| crystal | space group | system | functional | remark | transition level above valence band (+1/0) [eV] |
|---|---|---|---|---|---|
| SiSe2 | #9 | interstitial Si | ML-r2SCAN+rVV10 with HSE06 band edges | further charges may be stable | 1.29 |
| ordered Al0.5Ga1.5OF4 | #164 | interstitial Ga | ML-r2SCAN with HSE06 band edges | further charges may be stable | 5.80 |
| CdY2ZrO6 | R3 | Ba on Cd's site | ML-r2SCAN with HSE06 band edges | further charges may be stable | 0.80 |
| Cd4BeS5 | I-4 | In on Cd's site | ML-DFT-HSE06 | further charges may be stable | 2.59 |
| zinc molybdenum oxide Zn3Mo2O9 | #11 | Cl-on-O substitution | ML-r2SCAN with HSE06 band edges | further charges may be stable | 3.08 |
| sodium aluminum fluoride Na3AlF6 | #33 | interstitial F | ML-DFT-HSE06 | further charges may be stable | 0.82 |
| Zn2SiO4 | Pnma | Cl on O's site | ML-DFT-HSE06 | further charges may be stable | 4.62 |
| scandium nitride ScN | #225 | Zr-on-Sc substitution | ML-DFT-HSE06 | further charges may be stable | 0.87 |